Estimated by a model fitted to DFT

formula  method  remark  work of separation [J/m²]
cubic Ca(110) with a cubic PrPt2(100) overlayer  estimated r2SCAN+rVV10  -  2.46
hexagonal AlTi4N3(0001) with a hexagonal Ru7B3(10-10) overlayer  estimated r2SCAN+rVV10  -  5.83
cubic AlSb(111)B with a cubic HfRu(111) overlayer  estimated r2SCAN+rVV10  this method failed a lab check: work of separation  3.79
orthorhombic GdScO3(100) with a cubic PrHg(110) overlayer  estimated r2SCAN+rVV10  this method failed a lab check: work of separation  1.65
cubic Ti2C(110) with a hexagonal NbSe2(0001) overlayer  estimated r2SCAN+rVV10  -  2.67
hexagonal Hf3Al3C5(0001) with a cubic Pd(111) overlayer  estimated r2SCAN+rVV10  -  4.57
Nb-terminated NbB2(0001)–Cu3Au(111) interface  estimated r2SCAN+rVV10  this method has passed no lab check, and failed one on pairs that react  4.14
tetragonal BaNb4O6(001) with a cubic Pd(110) overlayer  estimated r2SCAN+rVV10  -  1.86
V(110) on TiSi(110) (FeB structure)  estimated r2SCAN+rVV10  this method has passed no lab check, and failed one on pairs that react  4.12
cubic VIr3(110) with a cubic FeRh(111) overlayer  estimated r2SCAN+rVV10  -  5.62
orthorhombic Ba2In2O5(100) with an orthorhombic TiB(001) overlayer  estimated r2SCAN+rVV10  this method failed a lab check: work of separation  5.28
orthorhombic Ni2Ge(100) with an orthorhombic Pt3Ge2(100) overlayer  estimated r2SCAN+rVV10  -  3.07
trigonal SiO2(10-10) with a trigonal Ti3O(10-10) overlayer  estimated r2SCAN+rVV10  this method failed a lab check: work of separation  3.88
orthorhombic MgTi2O5(110) with a hexagonal Zr(10-10) overlayer  estimated r2SCAN+rVV10  this method failed a lab check: work of separation  2.82
hexagonal VP(10-10) with a tetragonal HfH2(101) overlayer  estimated r2SCAN+rVV10  -  2.28
rhombohedral KHoS2(0001) with a hexagonal NbSi2(0001) overlayer  estimated r2SCAN+rVV10  this method failed a lab check: work of separation  0.31
P4/nmm LaOCl(001) on Pa-3 RuSe2(100)  estimated r2SCAN+rVV10  -  1.01
Pnnm PtGe2(101) on P42/mnm TiO2(110)  estimated r2SCAN+rVV10  this method failed a lab check: work of separation  0.81
hexagonal MgMoN2(0001) with a tetragonal AgAlTe2(101) overlayer  estimated r2SCAN+rVV10  -  1.29
cubic MgSe2(110) with an orthorhombic Hf3AlN(010) overlayer  estimated r2SCAN+rVV10  this method failed a lab check: work of separation  3.78
WO2(100)–Tl(0001) interface  estimated r2SCAN+rVV10  this method has passed no lab check, and failed one on pairs that react  0.8
SiO2(001) (I-42d) with a monoclinic BiVO4(010) overlayer  estimated r2SCAN+rVV10  -  2.44
TiSi2(010) (Fddd) with an orthorhombic CuTe(001) overlayer  estimated r2SCAN+rVV10  -  0.71
rhombohedral Th3N4(0001) with a cubic LaMg3(111) overlayer  estimated r2SCAN+rVV10  this method failed a lab check: work of separation  1.39
Mg-terminated KMgF3(001)–Y(0001) interface  estimated r2SCAN+rVV10  this method failed a lab check: a work of adhesion's change between two substrates  0.64
tetragonal CaWO4(112) with an orthorhombic Ni2Si(100) overlayer  estimated r2SCAN+rVV10  this method failed a lab check: work of separation  1.08
Pnma TiB(101) on C2/m AlNbO4(001)  estimated r2SCAN+rVV10  this method failed a lab check: work of separation  2.05
cubic BaNbO3(111) with a rhombohedral Bi3Se4(0001) overlayer  estimated r2SCAN+rVV10  -  2.02
tetragonal ZrO2(100) with an orthorhombic TaB(001) overlayer  estimated r2SCAN+rVV10  this method failed a lab check: work of separation  2.52
tetragonal SrS2(100) with a tetragonal Gd2BiO2(001) overlayer  estimated r2SCAN+rVV10  this method failed a lab check: work of separation  2.95
I4/mcm Cr5B3(001) on Pm-3m NbIr3(100)  estimated r2SCAN+rVV10  -  6.62
hexagonal LaGa2(0001) with a cubic Pt(100) overlayer  estimated r2SCAN+rVV10  -  4.45